Machine-learning estimates, not calculations

SiC, As substituting C and migrating via a C vacancy carrying total charge +2, 3C; ML-r2SCAN; long-range migration barrier 5.97 eV
theta-Al2O3, Y atom occupying an Al site beside substitutional K on the Al sublattice; ML-HSE06; binding energy when E_F lies at mid-gap 0.19 eV
polar orthorhombic HfO2, single Ag atom replacing Hf in the first coordination shell of Sr substituting for Hf; ML-HSE06; binding energy (positive if they attract) (Ag_Hf(-1) + Sr_Hf(-2) → Ag_Hf–Sr_Hf(-3)) 0.37 eV